| Formula | Method | Remark | Work of separation [J/m²] |
|---|---|---|---|
| 2L-Nb2HfS6 | ML-r²SCAN+rVV10 | this method failed a lab check | 0.333 |
| 2L-AgInP2Se6 | ML-r²SCAN+rVV10 | this method failed a lab check | 0.266 |